Estimates, from a fitted model

Table. ML-estimated highest zone-center phonon frequency [cm-1].
RbSeInO is 612
TiFeBi0.93Pr0.07BaO6 is 744
Cs2P3O8 is 1253
MgCuO2 is 581
KVOBr4 is 795
Tl2SiI0.9F5.1 is 733
DySbO4 is 771
CaIr0.84Pt0.16O3 is 683
Gd2MgS4 is 344
Rb2TeO2Br4 is 759
Mg0.8Zn0.2MoSe4 is 380
Ba3SnI2 (space group Fddd) is 111
KH8PO7 is 3220
CSe0.08S0.92 is 1513
Cs2Cr2CoO8 is 933
La2Li0.24Cu0.76O4 is 670
O6Sn2W is 866
Zr1.8Ti1.2WN6 is 862
Cs4MnAl2C6I2 is 1406
Sr2Fe0.47Ni0.5Te0.9118S0.0282O6 is 782
Zn0.6Hg0.4Se (space group F-43m) is 225
MgNb2Se2S2 is 414
Sn0.1Zr0.9O2 is 748
K2MgC2 (space group P-3m1) is 1466
ErAuF6 is 614
Ca2CuAs2O8 is 943
NiGeSb is 259
K3Se3Tb is 202
LiAlH2CO5 is 3304
Er0.6Mn1.4O3 is 744
KNiBIrPd2 is 570
CsDyGe2O6 is 898